Surrogate-model predictions

Fddd TiGe2(010) on P63/mmc Hf(0001)
functional: ML-r2SCAN+rVV10
work of separation: 3.49 J/m²

Ni(111) on RuB2(210) (ruthenium diboride structure)
functional: ML-r2SCAN+rVV10
remark: this method has passed no lab check, and failed one on pairs that react
work of separation: 4.03 J/m²

P63/mmc WSe2(0001) on P-4m2 AlInP2(112) [zincblende (110)]
functional: ML-r2SCAN+rVV10
work of separation: 0.27 J/m²

Fm3̄m InTe(100) covered by C2/m Ni₃Sn₄(001)
functional: ML-r2SCAN+rVV10
work of separation: 1.03 J/m²

P6₃/mcm Hf₅Ge₃(101̄0) covered by R32 Ni₃S₂(101̄1)
functional: ML-r2SCAN+rVV10
work of separation: 3.34 J/m²

P6₃/mmc Pm(0001) covered by P2₁/c MoO₂(100)
functional: ML-r2SCAN+rVV10
work of separation: 2.85 J/m²

I41md NbP(103) on R-3m KErTe2(0001)
functional: ML-r2SCAN+rVV10
remark: this method failed a lab check: work of separation
work of separation: 0.35 J/m²

P4₂/mnm CrO₂(100) covered by P6₃/mmc Zr(0001)
functional: ML-r2SCAN+rVV10
work of separation: 5.29 J/m²

PbF₂(110) (fluorite type)/Pt₃Sn(111) interface
functional: ML-r2SCAN+rVV10
remark: this method failed a lab check: a work of adhesion's change between two substrates
work of separation: 0.62 J/m²

I4̄2d CdSnAs₂(101) covered by P6/mmm TiB₂(101̄1)
functional: ML-r2SCAN+rVV10
remark: this method failed a lab check: work of separation
work of separation: 1.26 J/m²

Fm3̄m Al(100) covered by Pm3̄m Sr₃SnO(100)
functional: ML-r2SCAN+rVV10
work of separation: 1.37 J/m²

Pnnm NiSb2(010) on Pnma Sr2Sn(100)
functional: ML-r2SCAN+rVV10
remark: this method failed a lab check: work of separation
work of separation: 1.51 J/m²

Cmce LaOS(110) covered by P6₃mc InN(101̄0)
functional: ML-r2SCAN+rVV10
work of separation: 1.37 J/m²

KBr(110) (rock salt type)/CuPd(110) interface
functional: ML-r2SCAN+rVV10
remark: this method failed a lab check: a work of adhesion's change between two substrates
work of separation: 0.64 J/m²

P42/mnm MoO2(101) on Pbcm CaNb2O4(010)
functional: ML-r2SCAN+rVV10
remark: this method failed a lab check: work of separation
work of separation: 1.92 J/m²

P4/nmm LiOH(001) covered by P4₂/mnm FeGa₃(101)
functional: ML-r2SCAN+rVV10
work of separation: 0.36 J/m²

P2₁/m V₂O₅(001) covered by Fm3̄m ZrO₂(111)
functional: ML-r2SCAN+rVV10
work of separation: 0.47 J/m²

Fm3̄m Al(110) covered by P6₃/mmc Re(0001)
functional: ML-r2SCAN+rVV10
work of separation: 3.64 J/m²

R3̄m CuAlO₂(011̄2) covered by Pa3̄ PdSb₂(100)
functional: ML-r2SCAN+rVV10
remark: this method failed a lab check: work of separation
work of separation: 0.54 J/m²

Pm3̄m CsPbF₃(100) covered by Pm3̄m ThRh₃(100)
functional: ML-r2SCAN+rVV10
remark: this method failed a lab check: work of separation
work of separation: 1.45 J/m²

Pm3̄m ScF₃(100) covered by Fd3̄m ZnAl₂O₄(100)
functional: ML-r2SCAN+rVV10
work of separation: 2.49 J/m²

I4₁/a CaZnF₄(101) covered by P4₂/mnm ZnF₂(100)
functional: ML-r2SCAN+rVV10
work of separation: 0.72 J/m²

F4̄3m VFeSb(110) covered by P6₃/mmc InGaO₃(112̄0)
functional: ML-r2SCAN+rVV10
work of separation: 2.05 J/m²

Fd3̄m Lu₂Sn₂O₇(110) covered by Fm3̄m YB₁₂(110)
functional: ML-r2SCAN+rVV10
remark: this method failed a lab check: work of separation
work of separation: 2.19 J/m²

Im3̄m Li(110) covered by Fd3̄m YPt₂(110)
functional: ML-r2SCAN+rVV10
work of separation: 2.58 J/m²

Cmce Ga(111) covered by Imm2 Cu₂GeTe₃(010)
functional: ML-r2SCAN+rVV10
work of separation: 0.86 J/m²

Immm Nb3B4(101) on R-3m MgCN2(01-12)
functional: ML-r2SCAN+rVV10
remark: this method failed a lab check: work of separation
work of separation: 1.24 J/m²

P2₁2₁2₁ As₂O₅(100) covered by F4̄3m InP(100)
functional: ML-r2SCAN+rVV10
work of separation: 2.24 J/m²

Pm3̄m VRh₃(100) covered by Pmmn Cu₃Sn(001)
functional: ML-r2SCAN+rVV10
work of separation: 3.62 J/m²

P3̄m1 Mg₃Sb₂(0001) covered by Pm3̄m KTaO₃(110)
functional: ML-r2SCAN+rVV10
work of separation: 1.14 J/m²

R3̄m LiPb(011̄2) covered by Fm3̄m Cu(111)
functional: ML-r2SCAN+rVV10
work of separation: 1.78 J/m²

P6̄m2 LiPd(101̄0) covered by Pnnm Zr₂Se(010)
functional: ML-r2SCAN+rVV10
work of separation: 3.18 J/m²